Estimated by a model fitted to DFT

bixbyite scandium(III) oxide, defect pair of a P atom occupying a Sc lattice site and the N interstitial by estimated HSE => E$_{b}$ (isolated defects minus complex) for (P$_{Sc}$-N$_{i}$)$^{••••}$ formed from P$_{Sc}^{••}$ + N$_{i}^{••}$ 0.05 eV
zinc-blende boron monoarsenide, defect pair of a Sn atom occupying a B lattice site and a vacant As site by ML-estimated HSE => E$_{b}$ (isolated defects minus complex) for (Sn$_{B}$-Va$_{As}$)$^{×}$ formed from Sn$_{B}^{•}$ + Va$_{As}$′ 2.86 eV
cubic boron nitride, defect pair of a Mg atom occupying a B lattice site and a Zr atom occupying a B lattice site by ML-estimated HSE (remark: shallow levels aren't counted) => (+1/0) charge transition level above the VBM 0.45 eV
α-SnO (P4/nmm), Ti on Sn's site next to a vacancy of Sn by ML-predicted HSE (remark: shallow levels aren't counted) => (-1/-2) charge transition level above the VBM 0.16 eV